Neural-network predictions for real and hypothetical materials:

Zr3CoZn in P4mm was studied in ML-r2SCAN meta-GGA, where its free-carrier plasma frequency equals 3.25 eV.

the yttrium copper scandium sulfide YCu₃Sc₂S₆ in Pc, no. 7 was studied in ML-r2SCAN meta-GGA, where its hole effective mass mp* equals 1.12 m0.

Within ML-r2SCAN meta-GGA, the (010) face of europium hafnium nitride EuHf₃N₅ in Cmcm, no. 63 is found to have a surface formation energy of 1.60 J/m^2.

Within ML-r2SCAN meta-GGA, largely disordered CrZr in contact with a-HfO₂ (remark: a learned potential made the glass; this method failed a lab check) is found to have a Φm,eff of 3.55 eV.

Within ML-DD-RSH-CAM, S vacancy in Y3BeBS7 in P63 (remark: further charges may be stable) is found to have a (0/−) thermodynamic transition level above the valence band edge of 3.16 eV.

Within ML-r2SCAN meta-GGA, neutral V_Ni in scandium nickel germanide Sc₄Ni₇Ge₆ in Im3̄m, no. 229 (Ni-rich) is found to have a defect formation energy of 1.31 eV.

Within ML-r2SCAN meta-GGA, crystalline NbRu in contact with a-Al₂O₃, with 4.5 interfacial O atoms per nm² (remark: a learned potential made the glass) is found to have a work of separation W_sep without relaxation of 2.46 J/m^2.

SrPd2Si in R-3m was studied in ML-r2SCAN meta-GGA, where its shear modulus G equals 29.8 GPa.

crystalline VC on amorphous Al2O3 with 7 O/nm² between them was studied in ML-r2SCAN meta-GGA (remark: a learned potential made the glass; this method failed a lab check), where its Φm,eff equals 4.76 eV.

Neutral V_N in Zr₄SnB₂N₂ in P6₃mc, no. 186 (N-rich) was studied in ML-r2SCAN meta-GGA, where its defect formation energy equals 4.17 eV.

Within ML-r²SCAN+rVV10, aluminum lanthanum oxide glass (Al₀.₇₂La₀.₂₈O₁.₅) (remark: a learned potential made the glass) is found to have a mass per unit volume of 4.24 g/cm³.

Mn_Ge in CdIn₂GeAs₄ in I4̄2m, no. 121 (in the growth that favours it most) was studied in ML-r²SCAN+rVV10 with HSE06 band edges (remark: further charges may be stable), where its ΔHf (EF = E_VBM + Eg/2) equals 1.08 eV.